All values below are estimates from a machine-learned model of what the named method would give, not calculations or measurements. Some random noise has been added.

For substitutional N on the Si site located at the Si(110)/CuS2 boundary (remark: an idealized interface), ML-r2SCAN gives the bulk-to-interface segregation energy as about -1.6 eV.
The ML-r2SCAN prediction for the dopant segregation energy of the Ta_i defect at the plane of contact between Nb and SiGe(110) (remark: an idealized interface) is -3.2 eV.
Q: What is the ML-r2SCAN segregation energy per atom (most stable interface position minus a position inside the semiconductor) for Se on a host lattice site at the buried interface of V (bcc)-covered Si(110) (remark: an idealized interface)? A: -2.1 eV.
We consider B at a site normally held by Si at an interface site in the Y5Ge3 (Mn5Si3 type)/Si(001) stack (remark: an idealized interface), for which the ML-r2SCAN segregation energy (final minus initial energy as the dopant leaves the semiconductor interior for the best interface site) is -0.90 eV.
Result for substitutional N at the interface that Si(111) forms with Yb (remark: an idealized interface), ML-r2SCAN level, segregation energy (best interface site versus semiconductor bulk, negative values favour pile-up): about -1.5 eV.
If ML-r2SCAN is used for the WGe2 (MoSi2 type)/Si(111) interface with an extra Cu atom between lattice sites (remark: an idealized interface), the resulting dopant segregation energy (best interface site relative to the semiconductor interior, negative if the interface is preferred) is -1.0 eV.
In the case of one Al atom in place of a host Si atom at an interface site in the amorphous Y2Zr2O7/Si3Ge(001) stack (remark: an idealized interface; a learned potential made the glass), the segregation energy (minimum dopant energy over interface sites minus its energy within the semiconductor) from ML-r2SCAN is -1.0 eV.
The ML-r2SCAN data give the segregation energy per atom (most stable interface position minus a position inside the semiconductor) for an interface between amorphous Al0.6Ti0.4O1.7 and Si(001) containing the Fe_i defect (remark: an idealized interface; a learned potential made the glass) as -0.25 eV.
Checked the ML-r2SCAN segregation energy per atom (most stable interface position minus a position inside the semiconductor) for one Al atom in an interstitial position placed at the Hf3Rh5 (relaxed from COD 1523697)-on-Ge(001) interface (remark: an idealized interface) and got -2.61 eV.
The interfacial segregation energy (energy at the preferred interface site, taking the semiconductor interior as zero) obtained with ML-r2SCAN for S on the Si sublattice where BaGe6 meets Si(001) (remark: an idealized interface) is about -4.1 eV.
Going by ML-r2SCAN, the interface segregation energy for an interface between TaGe2 (CrSi2 type) and Si(001) containing substitutional Ge on the Si site (remark: an idealized interface) should be -0.1 eV.
The short answer is that the ML-r2SCAN segregation energy per dopant atom for the Zn interstitial at the interface that Si(001) forms with TaMoN (remark: an idealized interface) is -1.67 eV.
Based on ML-r2SCAN, the dopant segregation energy (best interface site relative to the semiconductor interior, negative if the interface is preferred) for the Zr5Ge3/Si(001) heterointerface hosting Mo at an interstitial site (remark: an idealized interface) is estimated at -3.0 eV.
We consider Hf at an interstitial site located at the Si(111)/LaSe boundary (remark: an idealized interface), for which the ML-r2SCAN segregation energy is about -1.80 eV.
Based on ML-r2SCAN, the interfacial segregation energy for an extra Mo atom between lattice sites at the plane of contact between LaZn4 and Si(001) (remark: an idealized interface) is estimated at -2.6 eV.
If you need the solute segregation energy (energy with the dopant at its preferred interface site less that with it in the semiconductor) for the Hf interstitial at the NbSi2/Ge(110) interface (remark: an idealized interface), ML-r2SCAN gives about -3.1 eV.
